Ti0.81Zr0.19Ox glass; ML-r2SCAN+rVV10 (remark: a learned potential made the glass); density 4.27 g/cm3
In0.67Ga0.23Si0.1O1.55 glass; ML-r2SCAN+rVV10 (remark: a learned potential made the glass); density 6.10 g/cm3
amorphous Ba55Al31Hf14 oxynitride with 62% N; ML-r2SCAN+rVV10 (remark: a learned potential made the glass); density 5.39 g/cm3
Ge0.45S0.28Te0.21Sb0.06 glass; ML-r2SCAN+rVV10 (remark: a learned potential made the glass); density 4.64 g/cm3
Si0.68Al0.21Ca0.11O1.78 glass; ML-r2SCAN+rVV10 (remark: a learned potential made the glass); density 2.45 g/cm3
amorphous Ti60Al29Ta11 oxide; ML-r2SCAN+rVV10 (remark: a learned potential made the glass); density 4.35 g/cm3
Nb0.47Ti0.37Ge0.12Si0.04O2.23 glass; ML-r2SCAN+rVV10 (remark: a learned potential made the glass); density 4.09 g/cm3
amorphous Si71In20V9 oxide; ML-r2SCAN+rVV10 (remark: a learned potential made the glass); density 3.15 g/cm3
Te0.81In0.13Zn0.06 glass; ML-r2SCAN+rVV10 (remark: a learned potential made the glass); density 5.73 g/cm3
Te0.73Si0.16Ge0.11 glass; ML-r2SCAN+rVV10 (remark: a learned potential made the glass); density 4.94 g/cm3
boron scandium oxynitride glass (Sc/(B+Sc) = 0.38, N/(N+O) = 0.28); ML-r2SCAN+rVV10 (remark: a learned potential made the glass); density 2.83 g/cm3
Ca0.56Ge0.44 glass; ML-DFT-r2SCAN (remark: a learned potential made the glass); density 3.08 g/cm3
Nb0.52Zr0.48O2.26 glass; ML-r2SCAN+rVV10 (remark: a learned potential made the glass); density 4.96 g/cm3
amorphous Co38Ta33Hf29 oxide; ML-r2SCAN+rVV10 (remark: a learned potential made the glass); density 7.77 g/cm3
amorphous W35Nb52Se13; ML-r2SCAN+rVV10 (remark: a learned potential made the glass); density 11.33 g/cm3
Ge0.57Se0.29S0.14 glass; ML-r2SCAN+rVV10 (remark: a learned potential made the glass); density 4.56 g/cm3
amorphous Mo55Y23Zr11Hf11; ML-DFT-r2SCAN (remark: a learned potential made the glass); density 8.24 g/cm3
amorphous Si67Fe17Ti9Na7 oxide; ML-r2SCAN+rVV10 (remark: a learned potential made the glass); density 2.65 g/cm3
non-crystalline (MgO)0.701(SiO2)0.268(Na2O)0.031; ML-r2SCAN+rVV10 (remark: a learned potential made the glass); density 2.85 g/cm3
hafnium indium oxynitride glass (In/(Hf+In) = 0.4, N/(N+O) = 0.14); ML-r2SCAN+rVV10 (remark: a learned potential made the glass); density 8.59 g/cm3
Sn0.4Zr0.21Ge0.21Zn0.18O1.82 glass; ML-r2SCAN+rVV10 (remark: a learned potential made the glass); density 5.75 g/cm3
Nb0.68Si0.26Ti0.06O2.34 glass; ML-r2SCAN+rVV10 (remark: a learned potential made the glass); density 3.64 g/cm3
amorphous Al81Si19 oxynitride with 44% N; ML-r2SCAN+rVV10 (remark: a learned potential made the glass); density 3.07 g/cm3
S0.52Sb0.28Si0.2 glass; ML-r2SCAN+rVV10 (remark: a learned potential made the glass); density 3.21 g/cm3
amorphous Zn79Mg16In5 oxide; ML-r2SCAN+rVV10 (remark: a learned potential made the glass); density 5.21 g/cm3
amorphous Nb52Bi48 oxide; ML-r2SCAN+rVV10 (remark: a learned potential made the glass); density 6.48 g/cm3
W0.78In0.18Ga0.04O2.67 glass; ML-r2SCAN+rVV10 (remark: a learned potential made the glass); density 5.59 g/cm3
Se0.47As0.4Te0.13 glass; ML-r2SCAN+rVV10 (remark: a learned potential made the glass); density 4.65 g/cm3
amorphous As45Se19Ge36; ML-r2SCAN+rVV10 (remark: a learned potential made the glass); density 4.88 g/cm3
lutetium aluminum oxynitride glass (Al/(Lu+Al) = 0.13, N/(N+O) = 0.14); ML-r2SCAN+rVV10 (remark: a learned potential made the glass); density 8.78 g/cm3
Bi0.41Zr0.36In0.23O1.68 glass; ML-r2SCAN+rVV10 (remark: a learned potential made the glass); density 7.05 g/cm3
Zn0.65Cr0.31Al0.04 glass; ML-DFT-r2SCAN (remark: a learned potential made the glass); density 6.76 g/cm3